Q: What does ML-r2SCAN meta-GGA give for Ga3CoRu4 [I4/mmm]?
A: The α_s (opaque sample) is 38 %.

Task: estimate the ML-r2SCAN meta-GGA result for SrMg2Nd [R-3m].
Answer: α_s (opaque sample) 41 %

Q: What does ML-r2SCAN meta-GGA give for La3Al3Cr4SnBiIr8 [P4mm]?
A: The α_s (opaque sample) is 45 %.

Task: estimate the ML-r2SCAN meta-GGA result for LaPd4Ni [F-43m].
Answer: α_s (opaque sample) 41 %